README: all listed values are machine-learned estimates of what the stated method would give and should not be cited as calculations or measurements. Some random noise has been added.

For a complex of the Sb-on-O substitution and the Sb-on-O substitution at nearest-neighbour separation in rock-salt MgO, the pairing energy (isolated neutral defects minus neutral pair, positive if bound) at the ML-predicted HSE06 level of theory is about 2.70 eV.
For the nearest-neighbour configuration of a single Re atom replacing Si and the Se_C substitutional defect in 4H-SiC (remark: all defects neutral), the defect-pair binding energy expected from ML-predicted HSE06 is 2.4 eV.
The value we adopt for the ML-predicted HSE06 binding energy of the added interstitial of Si (Fd-3m) containing one B atom in an interstitial position attached to the Sb4V cluster (remark: all defects neutral) is 3.7 eV.
For the nearest-neighbour pair of an interstitial Pt atom and an interstitial Hf atom in HfSiO4, the complex binding energy (sum of the two neutral formation energies minus that of the neutral pair) expected from ML-predicted HSE06 is 3.0 eV.
As for Ir(111) on rock salt-type KCl(001) with 1.0e15 atoms/cm² of C trapped beneath the film (remark: this method failed a lab check: a work of adhesion's change between two substrates), the relaxed work of separation with ML-predicted r2SCAN+rVV10 comes out at 0.4 J/m².
If you need the binding energy (separated minus paired, all defects neutral) for the nearest-neighbour configuration of a single Ni atom replacing B and one vanadium atom in an interstitial position in bulk hexagonal BN, ML-predicted HSE06 gives about 1.9 eV.
The relaxed work of separation (cost per unit area of detaching the film, with the impurity on the more favourable face) obtained with ML-predicted r2SCAN+rVV10 for Ca(111) on Ti-ended Ti2AlC(0001) (211 MAX structure) with an amount of B equivalent to 0.57 ML between them (remark: this method has passed no lab check, and failed one on pairs that react) is about 2.8 J/m².
We consider a defect pair in AlN with Br occupying one N site next to the Co interstitial, for which the ML-predicted HSE06 pair dissociation energy (energy needed to split the neutral pair into isolated neutral defects) is 0.1 eV.
ML-predicted HSE06 predicts the pair stabilization energy (energy saved by combining two neutral defects into a neutral complex) for a defect pair in HfSiO4 (I41/amd) with a vacant O site next to Co substituting for Hf to be 5.0 eV.
The ML-predicted HSE06 value of the pairwise binding energy for a single Pd interstitial as a nearest neighbour of a substitutional Pd atom in Si (remark: all defects neutral) is 1.6 eV.
The ML-predicted HSE06 prediction for the binding energy of the first-neighbour pair formed by a single La atom replacing Si and an interstitial O atom in SiGe (F-43m) (remark: all defects neutral) is 1.43 eV.
